Values estimated by a neural network for real and hypothetical materials (not first-principles results)

When CuFeS2 (Pmc21) is calculated with ML-r2SCAN meta-GGA (remark: without LO-TO splitting), the highest zone-center phonon is 371 cm⁻¹.

We ran ML-PBEsol+U on monoclinic La$_{2}$MnGaO$_{6}$ (P2$_{1}$/c, #14) (remark: without LO-TO splitting) and found that its highest zone-center phonon is 658 cm⁻¹.

We ran ML-r²SCAN0 on triclinic FeNb$_{5}$O$_{14}$ (P$\bar{1}$, #2) (remark: without LO-TO splitting) and found that its highest zone-center phonon is 977 cm⁻¹.

We ran ML-r2SCAN meta-GGA on triclinic SnSeO$_{3}$ (P$\bar{1}$, #2) (remark: without LO-TO splitting) and found that its highest zone-center phonon is 795 cm⁻¹.

We ran ML-r²SCAN+U on monoclinic Ba2CoMoO6 (P21/c) (remark: without LO-TO splitting) and found that its highest zone-center phonon is 784 cm⁻¹.

When triclinic CaC$_{2}$O$_{4}$ (P$\bar{1}$, #2) is calculated with ML-r²SCAN+rVV10 (remark: without LO-TO splitting), the highest zone-center phonon is 1761 cm⁻¹.

We ran ML-r²SCAN+U on tetragonal K$_{2}$MnF$_{5}$ (P4/mmm, #123) (remark: without LO-TO splitting) and found that its highest zone-center phonon is 574 cm⁻¹.

We ran ML-r2SCAN meta-GGA on tetragonal Mo$_{2}$Pb (I4/mcm, #140) (remark: without LO-TO splitting) and found that its highest zone-center phonon is 262 cm⁻¹.